formula, symmetry, case, theory, remark, result
film of Ta5Si3 on H-terminated diamond(111), -, -, ML-r2SCAN with HSE06 band edges, this method failed a lab check, electron barrier 4.82 eV
orthorhombic LiSr2N, Cmcm, -, "ML-r2SCAN, from the Fermi surface", -, mean plasma frequency 2.32 eV
BAsO4(100) deposited on MoSe2(0001), -, -, ML-r2SCAN+rVV10, this method failed a lab check, work of separation 0.19 J/m²
CsYP2Se7, C2, -, ML-r2SCAN+rVV10, -, hole mass 1.50 m_e
monoclinic CdCa8NaRbO10, C2/m, -, ML-hybrid DFT (HSE06), -, estimated band gap 4.75 eV
Zn, I4/mmm, dilute Cu solute, ML-DFT (r2SCAN), -, heat of solution from its element 0.14 eV
BaV22Ge7C8, R-3, -, ML-DFT (r2SCAN), -, bulk modulus 167 GPa
Fe4SbAs3, Cm, -, ML-DFT (r2SCAN), -, estimated band gap 0.00 eV
Ag2PdW2, R3m, -, ML-DFT (r2SCAN), -, plasma frequency 5.51 eV
hexagonal rhenium, P63/mmc, isolated Te solute atom, ML-DFT (r2SCAN), -, heat of solution from its element 2.73 eV
orthorhombic Mn28SrRaP2, Cccm, -, ML-DFT (r2SCAN), -, estimated band gap 0.00 eV
orthorhombic SnZr3HfAs2O15, Pmn21, "V(O)^× defect, O-rich", ML-r2SCAN+U, -, defect formation energy 2.32 eV
monoclinic C6H4BrNO2Pb, C2/c, -, ML-r2SCAN+rVV10, -, estimated band gap 2.95 eV
rhombohedral TiSi3C4, R3m, -, ML-DFT (r2SCAN), -, mean electron mass 0.53 m_e
Mg16Cr7NbN24, P21, -, ML-DFT (r2SCAN), -, electronic permittivity by r2SCAN 7.30
CaZn4Ge3O12, P-1, (010) surface, ML-DFT (r2SCAN), -, surface energy 0.84 J/m2